compound	symmetry	system	theory	remark	VBM depth below vacuum [eV]
KCuRuF6	C2	(110) surface, from the bulk band edges	ML-HSE06	-	6.51
Ni3O11Ta2Te (010) surface	Cc, No. 9	from the bulk band edges	ML-HSE06	-	8.03
Bi2BrSe4Tm (102) surface	P4/mmm, No. 123	from the bulk band edges	ML-r2SCAN	4f levels left out	5.69
Ac2Br8Sn (20-1) surface	C2/m, No. 12	from the bulk band edges	ML-r²SCAN+rVV10	-	6.68
magnesium sulphide (MgS)	R3m, No. 160	(11-20) face, from the bulk band edges	ML-r²SCAN+rVV10	-	6.87
ZnSiSb2	I-42d	(102) surface, from the bulk band edges	ML-r²SCAN+rVV10	-	4.67
Ba2O3Pt (001) surface	Immm, No. 71	from the bulk band edges	ML-HSE06	-	2.70
Ce7O24Pa2Pt2Y2 (211) surface	Imm2, No. 44	from the bulk band edges	ML-r2SCAN	-	5.40